Predictions of a model fitted to DFT for real and hypothetical materials (not simulated directly):

hexagonal NdZnRh (space group P63/mmc), neutral missing zinc atom, Zn-rich / ML-r2SCAN meta-GGA / defect formation energy: 1.4 eV
hexagonal SrPdCu4 (space group P-6m2), neutral missing strontium atom, Sr-rich / ML-r2SCAN meta-GGA / defect formation energy: 2.8 eV